A fitted model's guesses

Q: What does ML-r2SCAN+rVV10 give for the (010) surface of Li4GaIrO6 [C2]?
A: The specific surface energy is 1.3 J m⁻².

Q: What does ML-r2SCAN give for ReY on amorphous ZrO2 (remark: a learned potential made the glass)?
A: The unrelaxed work of adhesion is 3.8 J m⁻².

Task: estimate the ML-r2SCAN result for a dilute Li solute in body-centered cubic La.
Answer: enthalpy of solution from the pure element 0.3 eV

Q: What does ML-r2SCAN+rVV10 give for the Te(10-10)/NaInSe2(10-11) interface, fit 2 (remark: this method failed a lab check)?
A: The interfacial work of separation is 0.3 J m⁻².

Task: estimate the ML-HSE06 + SOC result for the Al0.75Ga0.25Sb/GaSb interface, coherently strained to (001)-oriented Al0.9375Ga0.0625Sb (remark: this method failed a lab check).
Answer: VBM of the first layer relative to the second layer -0.4 eV

Task: estimate the ML-r2SCAN result for MgMnSe2 [#166].
Answer: predicted E_gap 1.8 eV

Task: estimate the ML-HSE06 result for V on Y's site in Rb2Y2PoAuO4 [C2] (remark: further charges may be stable).
Answer: (0/-) CTL above the VBM 0.9 eV

Q: What does ML-RPBE give for the (010) surface of Fe2NiSn6IrPd6 [Cm]?
A: The E_ads(O) from RPBE is 0.6 eV.

Task: estimate the ML-r2SCAN+rVV10 result for the MnS bilayer (remark: this method failed a lab check).
Answer: work of adhesion 0.38 J m⁻²

Task: estimate the ML-r2SCAN result for glassy Hf22.3La6.2Zr3.4Si2.4O65.6 (remark: a learned potential made the glass).
Answer: static k value 20

Task: estimate the ML-HSE06 + SOC result for the GaAs0.125P0.875/AlAs0.125P0.875 interface, coherently strained to (110)-oriented AlAs0.125P0.875 (remark: this method failed a lab check).
Answer: VBM of the first layer relative to the second layer 0.6 eV

Task: estimate the ML-r2SCAN+rVV10 result for the PdSeTe bilayer (remark: this method failed a lab check).
Answer: work of adhesion 0.53 J m⁻²

Task: estimate the ML-r2SCAN result for Sr2RhIrZn6 [#166].
Answer: predicted E_gap 0.0 eV

Q: What does ML-r2SCAN give for V and Sc on each other's sites in ScVO4 [Cmmm] (charge: 0)?
A: The formation energy of a close antisite pair is 0.9 eV.

Task: estimate the ML-r2SCAN result for the Sb3Al/a-SiO2 interface (remark: a learned potential made the glass; this method failed a lab check).
Answer: effective work function 4.1 eV

Task: estimate the ML-r2SCAN result for Al3MoMn [#63].
Answer: predicted E_gap 0.0 eV

Task: estimate the ML-r2SCAN+rVV10 with HSE06 band edges result for ferroelectric orthorhombic ZrO2(110) on an YTaO4(001) substrate.
Answer: VBM of the film relative to the substrate 0.4 eV

Task: estimate the ML-r2SCAN result for CaAuZn2Ge [#107].
Answer: predicted E_gap 0.0 eV

Task: estimate the ML-r2SCAN+rVV10 with HSE06 band edges result for NaI(100) on a MoSe2(0001) substrate.
Answer: VBM of the film relative to the substrate -0.8 eV

Q: What does ML-r2SCAN and r2SCAN+rVV10 give for Bi2GeS4 [R-3m]?
A: The static ε_r is 159.

Task: estimate the ML-r2SCAN with HSE06 band edges result for a v_Te center in TeP10 [#36] (in the growth environment that most promotes this defect) (remark: further charges may be stable).
Answer: defect formation energy at mid-gap 1.1 eV

Task: estimate the ML-r2SCAN+rVV10 result for SH4HCO2(010) surface [#7].
Answer: specific surface energy 0.2 J m⁻²

Task: estimate the ML-DD-RSH-CAM result for a v_Ag center in Ag2ZnSiSe4 [#2] (remark: further charges may be stable).
Answer: (0/-) CTL above the VBM 0.1 eV

Q: What does ML-r2SCAN give for Ca5La3Cr3SnS16 [#166]?
A: The bulk modulus B_0 is 66 GPa.

Q: What does ML-HSE06 give for GdScO3 [#74]?
A: The ε_inf is 4.2.

Task: estimate the ML-HSE06 with spin-orbit coupling where it matters, averaged at 300 K, over all directions result for Cu6SnO8 [P-1].
Answer: avg. m_h* at the HSE06 level 3.1 m₀

Task: estimate the ML-r2SCAN result for Fe2NbZr(10-10) surface [#156].
Answer: specific surface energy 2.3 J m⁻²

Task: estimate the ML-r2SCAN result for the (21-31) surface of Hf6Ge [P63/m].
Answer: work function φ 3.8 eV

Q: What does ML-r2SCAN give for a ZrOs2/GaN(10-10) Schottky contact?
A: The interfacial energy per unit area (γ_int) is 1.1 J m⁻².

Q: What does ML-HSE06 on a learned potential's paths give for Li_i migration in Li2PtCl4 [#123] (ion charge: 1, path: the easiest)?
A: The E_m is 0.4 eV.

Q: What does ML-r2SCAN+rVV10 give for monolayer antimonene on HfSiS?
A: The rigid work of separation is 0.3 J m⁻².

Task: estimate the ML-r2SCAN+rVV10 with HSE06 band edges result for Nd on Cd's site in CdGa2Te4 [I-4] (remark: further charges may be stable; 4f levels left out).
Answer: (+/0) CTL above the VBM 1.6 eV